compound & method & interfacial energy γ [J m⁻²] \\
\hline
ErAu2 on GaN(10-10) & ML-r2SCAN & 0.64 \\
Lu3Si5 on β-Ga2O3(010) & ML-r2SCAN & -2.00 \\